ML-r²SCAN+U shifted to the HSE06 gap predicts that Mg2FeMnO4 (space group #121) has an onset of direct absorption at 10 per μm of 4.1 eV. ML-r²SCAN+U shifted to the HSE06 gap predicts that Bi2Ni2O5 (space group I41/amd) has an onset of direct absorption at 10 per μm of 3.2 eV. ML-r²SCAN+rVV10 shifted to the HSE06 gap gives FrSn3GeF14 (space group #4) an onset of direct absorption at 10 per μm of 4.5 eV. ML-r²SCAN+rVV10 shifted to the HSE06 gap gives C7K8BrCuNO (space group #2) an onset of direct absorption at 10 per μm of 3.0 eV. ML-r²SCAN+rVV10 shifted to the HSE06 gap gives Li4Ca3Ge2N6 (space group #12) an onset of direct absorption at 10 per μm of 4.6 eV. ML-r²SCAN+rVV10 shifted to the HSE06 gap gives Rb2HgPdRhBr9 (space group I4/mmm) an onset of direct absorption at 10 per μm of 2.4 eV. ML-r²SCAN shifted to the HSE06 gap gives CsAcF4 (space group P4/mmm) an onset of direct absorption at 10 per μm of 9.2 eV. ML-r²SCAN+U+rVV10 shifted to the HSE06 gap predicts that NiV2O6 (space group #162) has an onset of direct absorption at 10 per μm of 2.8 eV.